rhombohedral Te4FeSnSb (space group R-3m) by ML-r²SCAN → energy width ΔE of the hyperbolic window 0.00 eV
tetragonal Zr2MoPd (space group P4/mmm) by ML-r²SCAN → density 8.6 g cm⁻³
monoclinic Mg2Ag3PO6 (space group C2/m) by ML-r²SCAN → highest LO frequency of the IR-active modes 863 1/cm
orthorhombic HgGa2S4 (space group Cccm) by ML-r²SCAN → energy separation between the two highest valence bands 0.00 eV
monoclinic Ca2TaN3 (space group C2/c) by ML-r²SCAN → hole Fröhlich coupling constant 1.8
CsPdAuO4 (space group Imma) by ML-r²SCAN → predicted hydrostatic deformation potential of the gap (dE_g/dlnV) -0.7 eV
monoclinic AgSbS2 (space group Cc), for T = 300 K by ML-r²SCAN → constant-volume heat capacity 1.6 MJ/(m³ K)
Cu3HfO5 (space group P21/c) by ML-r²SCAN → net spin moment 0.00 μB per atom